A fitted model's guesses for materials that may not exist

Compound  Symmetry  System  Functional  Remark  Result
Rh3CuAs2  P21/m  (20-1) surface  ML-RPBE  -  RPBE-calculated hydrogen adsorption energy ΔE_H* -0.32 eV
Hf5Ga3/c-BN(110) contact  -  -  ML-r2SCAN with HSE06 band edges  this method failed a lab check  Ec − EF at the interface 3.05 eV
BaSn3Te4  P-1  -  ML-r2SCAN+rVV10  -  CBM effective mass 0.29 m₀
Ca(OH)Cl  P-3m1  -  ML-HSE06+D3  -  ΔEf -2.29 eV/atom
amorphous Sb21Ge15S64  -  -  ML-r2SCAN with HSE06's shift  a learned potential made the glass; this method failed a lab check  predicted Tauc optical gap 2.22 eV
amorphous Co91Nb9  -  -  ML-r²SCAN  a learned potential made the glass  ρ 8.92 g/cm^3
ScAlN2(100) [wurtzite (11-20)] with a zinc germanium arsenide (100) overlayer  -  -  ML-r2SCAN+rVV10 with HSE06 band edges  -  valence band step from the substrate to the film 1.86 eV
(10-11) SrBeSi surface  P63/mmc  -  ML-r²SCAN  -  E_vac − EF 2.76 eV
Sn in Cu at 800 K  -  -  ML-r²SCAN  -  intergranular segregation free energy -0.60 eV
MgEr/AlGaN2(10-10) contact  -  -  ML-r2SCAN with HSE06 band edges  this method failed a lab check; 4f levels left out  Ec − EF at the interface 1.61 eV
Ag2FeGeTe4  I-42m  -  ML-r2SCAN+rVV10  -  CBM effective mass 0.48 m₀
tantalum hemicarbide/beryllium telluride (001) contact  -  -  ML-r²SCAN  -  interface energy E_int 1.59 J m-2
Sn5H11MnNS6  I-42m  -  ML-r2SCAN+U+rVV10 and HSE06  -  optical permittivity ε_opt 5.43
AgIr on amorphous Al2O3 with 2 O/nm² between them  -  -  ML-r²SCAN  a learned potential made the glass  unrelaxed interfacial separation energy per unit area 1.53 J m-2
glassy silicon lanthanum strontium oxynitride (La/(Si+La+Sr) = 0.33, Sr/(Si+La+Sr) = 0.23, N/(N+O) = 0.07)  -  -  ML-HSE06  a learned potential made the glass  predicted band gap Eg including band-tail states 4.79 eV
indium monoselenide (0001) [P63/mmc] with a CaMg2Sb2(10-11) overlayer  -  -  ML-r2SCAN+rVV10 with HSE06 band edges  -  valence band step from the substrate to the film 1.58 eV